Surrogate-model predictions

alpha-Al2O3 (R-3c), Cl at a site normally held by O as a nearest neighbour of the Li-on-Al substitution
functional: ML-predicted HSE06
complex binding energy, Cl_O(+1) + Li_Al(-2) → Cl_O–Li_Al(-1): 1.76 eV

4H-SiC, nearest-neighbour pair of a single O interstitial and substitutional Zn on the C site
functional: surrogate HSE06
binding energy (attraction positive) for Zn_C(+1) + O_i(0) → Zn_C–O_i(+1): 1.6 eV

monoclinic HfO2, interstitial Cu paired with a Cu atom at an interstitial site
functional: surrogate HSE06
binding energy (positive if they attract) (Cu_i(-1) + Cu_i(-1) → Cu_i–Cu_i(-2)): 0.46 eV

bulk 2H-MoS2, In on Mo's site next to P on Mo's site
functional: ML-predicted HSE06
binding energy (positive if they attract) (Fermi level at the valence band's top): 0.34 eV

wurtzite AlN (P63mc), Hf on Al's site next to interstitial vanadium (V, which isn't a vacancy)
functional: estimated hybrid DFT (HSE06)
remark: shallow levels aren't counted
(3+/2+) defect level above the top of the valence band: 1.95 eV

bulk hexagonal BN, complex of O on the N site and a Na atom at an interstitial site
functional: ML-HSE06
binding energy of the complex formed via O_N(0) + Na_i(+1) → O_N–Na_i(+1): 0.33 eV

anatase TiO2, nearest-neighbour pair of an extra Cr atom between lattice sites and one H atom in an interstitial position
functional: ML-estimated HSE06
remark: shallow levels aren't counted
ε(+2/+1) − E_V: 3.35 eV

MgO (Fm-3m), Br migration by the vacancy mechanism, rock-salt, on O's site, paired with a vacancy of O, charge +3
functional: ML-estimated r2SCAN
migration barrier: 2.44 eV

hexagonal GaN, yttrium replacing a gallium atom beside an O_N substitution
functional: surrogate HSE06
charge-neutral pair binding energy: 0.45 eV

beta-Si3N4 (P63/m), Ba on Si's site next to C on N's site
functional: estimated HSE06
remark: shallow levels aren't counted
position of the -2/-3 level above the VBM: 4.02 eV

bixbyite In2O3 (Ia-3), zirconium in place of one indium atom paired with interstitial manganese
functional: ML-estimated HSE06
binding energy with the Fermi level at the conduction band's bottom: 0.05 eV

GeO₂ (P4₂/mnm, No. 136), migration of the vanadium interstitial, rutile, q=+4
functional: estimated hybrid DFT (HSE06)
migration barrier: 0.95 eV

wurtzite BeO, Cd-on-Be substitution immediately neighbouring the Ga-on-Be substitution
functional: estimated HSE06
binding energy of the neutral pair: 0.27 eV

monoclinic ZrO2 (P21/c), zirconium at an oxygen site next to interstitial potassium
functional: surrogate HSE06
remark: shallow levels aren't counted
ε(+2/+1) referenced to the valence band edge: 3.53 eV

rhombohedral LaAlO3 (R-3c), complex of silver in place of one aluminum atom and a vacancy on the lanthanum site
functional: surrogate HSE06
remark: shallow levels aren't counted
E(-3/-4) − E_VBM: 1.7 eV

HfZrO4 (Pc), complex of the Zn_Zr substitutional defect and one Ag atom in place of a host Zr atom at nearest-neighbour separation, an ordered alloy
functional: ML-estimated HSE06
remark: shallow levels aren't counted
transition level above valence band (-1/-2): 1.3 eV

zinc-blende GaAs, interstitially diffusing Bi with charge -1
functional: estimated r2SCAN
migration barrier: 1 eV

zinc-blende InP, Lu_In-Mg_In pair
functional: estimated HSE06
binding energy evaluated at the conduction band's bottom: 0 eV

wurtzite ZnO (P63mc), chromium interstitial next to interstitial lithium
functional: surrogate HSE06
complex binding energy for total charge +3: -0.76 eV

β-Ga2O3, complex of Ag replacing a Ga atom and N at an O site
functional: ML-predicted HSE06
energy lowering upon pairing, Ag_Ga(0) + N_O(+4) → Ag_Ga–N_O(+4): 2.23 eV

crystalline InGaZnO4, with Ga and Zn ordered in rows, vacancy on the Ga sublattice with Ti at a site normally held by In as its nearest neighbour
functional: ML-HSE06
remark: shallow levels aren't counted
transition level above valence band (+3/+2): 0.01 eV

Si (Fd-3m), W interstitial, q = 0, diamond-cubic
functional: ML-r2SCAN
migration enthalpy: 1.74 eV

orthorhombic Si2N2O, interstitially diffusing Y carrying total charge +3
functional: ML-estimated HSE06
migration barrier: 1.32 eV

Au, Re_Au + V_Au complex, fcc
functional: surrogate r2SCAN
migration energy: 0.72 eV